# Approximate values from a learned model (not calculations)

1. P42/mnm IrO2(101) on F-43m InAs(111)A: ML-r2SCAN+rVV10 (remark: this method failed a lab check) work of separation 1.59 J/m^2